tetragonal Ti3B2WC2N4 (P4/mmm, #123)
functional: ML-r2SCAN
plasma frequency: 5.59 eV

monoclinic In2SrYSe4 (P2/m, #10)
functional: ML-r2SCAN+rVV10
plasma frequency: 2.08 eV

hexagonal Er2InPd4Se (P-6m2, #187)
functional: ML-r2SCAN
plasma frequency: 3.72 eV

tetragonal Pd4Pt5Sn4 (I4/m, #87)
functional: ML-r2SCAN
plasma frequency: 4.19 eV

rhombohedral CoNi3 (R32, #155)
functional: ML-r2SCAN
plasma frequency: 6.16 eV

Ba2RhGa10 (I4/mmm)
functional: ML-r2SCAN
plasma frequency: 4.20 eV

Ca8Y2Ga14Co7Ru8 (P-3)
functional: ML-r2SCAN
plasma frequency: 2.01 eV

triclinic Ti4Mn2P5 (P-1, #2)
functional: ML-r2SCAN
plasma frequency: 1.85 eV

tetragonal SrRhGa5 (P4/mmm, #123)
functional: ML-r2SCAN
plasma frequency: 5.08 eV

monoclinic Pd2Ag4Au5 (C2/m, #12)
functional: ML-r2SCAN
plasma frequency: 6.34 eV

orthorhombic HfRhB4 (Pbam, #55)
functional: ML-r2SCAN
plasma frequency: 3.44 eV

tetragonal MnZr2TiPt6 (P-42m, #111)
functional: ML-r2SCAN
plasma frequency: 3.51 eV

tetragonal Fe2Rh5Cu (I4/mmm, #139)
functional: ML-r2SCAN
plasma frequency: 4.48 eV

tetragonal Ba2PdPt3Sn4 (P-4m2, #115)
functional: ML-r2SCAN
plasma frequency: 4.18 eV

monoclinic BaCu2F7 (C2/c, #15)
functional: ML-r2SCAN
plasma frequency: 0.95 eV

tetragonal In2Ga (I4/mcm, #140)
functional: ML-r2SCAN, from the Fermi surface
mean plasma frequency: 8.82 eV